Machine-learning estimates, not calculations

Q: What does ML-predicted HSE06 give for the scandium-copper pair (Sc_Si–Cu_Si) in 4H-SiC [P6₃mc]?
A: The E_bind for Cu_Si (q = 0) + Sc_Si (q = -1) ⇌ (Cu_Si-Sc_Si) (q = -1) (energy cost of separating the pair) is 0.3 eV.

Task: estimate the ML-estimated HSE06 result for the beryllium-arsenic pair (Be_Al–As_N) in AlN.
Answer: E_bind for As_N (q = 0) + Be_Al (q = -1) ⇌ (As_N-Be_Al) (q = -1) (energy cost of separating the pair) 0.61 eV

Q: What does ML-predicted HSE06 give for Cl on O's site next to Y on Ga's site in β-Ga2O3 [C2/m]?
A: The E_bind for n-type limit, E_F = E_c (energy cost of separating the pair) is -0.15 eV.

Task: estimate the ML-HSE06 result for Al on Mo's site next to Ta on Mo's site in 2H-MoS2 [P63/mmc] (remark: shallow levels aren't counted).
Answer: trap level E_t − E_v (−3/−2) 0.94 eV

Q: What does ML-HSE06 give for the lithium-tantalum pair (Liᵢ–Ta_Zr) in monoclinic ZrO₂ [P2₁/c]?
A: The E_bind for n-type limit, E_F = E_c (energy cost of separating the pair) is 0.29 eV.

Q: What does ML-predicted HSE06 give for the tantalum-scandium pair (Ta_Hf–Sc_Hf) in monoclinic HfO₂ (remark: shallow levels aren't counted)?
A: The trap level E_t − E_v (0/+1) is 0.34 eV.

Q: What does ML-estimated HSE06 give for the sodium-carbon pair (Naᵢ–C_B) in hexagonal BN (remark: shallow levels aren't counted)?
A: The trap level E_t − E_v (0/+1) is 3.52 eV.

Task: estimate the ML-predicted HSE06 result for the silicon-platinum pair (Siᵢ–Pt_Si) in Si.
Answer: E_bind for Pt_Si (q = 0) + Siᵢ (q = +2) ⇌ (Pt_Si-Siᵢ) (q = +2) (energy cost of separating the pair) 1.85 eV

Task: estimate the ML-HSE06 result for Al on Ga's site next to Hf on Ga's site in wurtzite GaN [P63mc].
Answer: E_bind for Al_Ga (q = 0) + Hf_Ga (q = +1) ⇌ (Al_Ga-Hf_Ga) (q = +1) (energy cost of separating the pair) 0.02 eV

Task: estimate the ML-estimated HSE06 result for the lutetium-hafnium pair (Lu_Y–Hf_Y) in cubic Y₂O₃ (remark: shallow levels aren't counted).
Answer: trap level E_t − E_v (−2/−1) 5.66 eV

Q: What does ML-estimated HSE06 give for the silicon-scandium pair (Si_O–Sc_Hf) in HfZrO₄ [Pc] (an ordered alloy)?
A: The E_bind for Sc_Hf (q = -1) + Si_O (q = 0) ⇌ (Sc_Hf-Si_O) (q = -1) (energy cost of separating the pair) is 0.34 eV.

Q: What does estimated HSE06 give for the hydrogen-barium pair (Hᵢ–Ba_Si) in quartz (SiO₂) [P3₂21]?
A: The E_bind for n-type limit, E_F = E_c (energy cost of separating the pair) is -0.89 eV.

Task: estimate the surrogate HSE06 result for the silicon-arsenic pair (Si_Al–As_O) in α-Al₂O₃.
Answer: E_bind for neutral defects (energy cost of separating the pair) 5.22 eV

Task: estimate the ML-predicted HSE06 result for the yttrium-iron pair (Y_In–Fe_In) in InP.
Answer: E_bind for Fe_In (q = -1) + Y_In (q = 0) ⇌ (Fe_In-Y_In) (q = -1) (energy cost of separating the pair) 0.05 eV

Q: What does surrogate HSE06 give for the oxygen-bromine pair (Oᵢ–Br_P) in GaP?
A: The E_bind for neutral defects (energy cost of separating the pair) is 0.27 eV.

Task: estimate the ML-predicted HSE06 result for the tin-cadmium pair (Sn_Ga–Cd_Ga) in GaAs.
Answer: E_bind for Cd_Ga (q = -1) + Sn_Ga (q = +1) ⇌ (Cd_Ga-Sn_Ga) (q = 0) (energy cost of separating the pair) 0.27 eV

Task: estimate the ML-predicted r2SCAN result for Beᵢ diffusion in YF₃ [Pnma] (orthorhombic, charge state +2).
Answer: migration barrier 0.86 eV

Q: What does surrogate r2SCAN give for Srᵢ diffusion in ZrSiO₄ [I4₁/amd] (zircon-type, charge state +2)?
A: The migration barrier is 0.38 eV.

Q: What does surrogate HSE06 give for Mo migration by the interstitial mechanism in TiO2 [P42/mnm] (rutile, charge +3)?
A: The migration barrier is 1.88 eV.

Task: estimate the ML-estimated HSE06 result for the vacancy-potassium pair (V_O–K_In) in bixbyite In₂O₃ (remark: shallow levels aren't counted).
Answer: trap level E_t − E_v (0/+1) 0.48 eV

Task: estimate the ML-predicted HSE06 result for the nickel-sulfur pair (Niᵢ–S_Si) in zinc-blende SiGe (an ordered alloy) (remark: shallow levels aren't counted).
Answer: trap level E_t − E_v (+1/+2) 0.31 eV

Task: estimate the ML-predicted HSE06 result for Ag on Zn's site next to C on Zn's site in wurtzite ZnO [P63mc].
Answer: E_bind for Ag_Zn (q = 0) + C_Zn (q = +2) ⇌ (Ag_Zn-C_Zn) (q = +2) (energy cost of separating the pair) 0.81 eV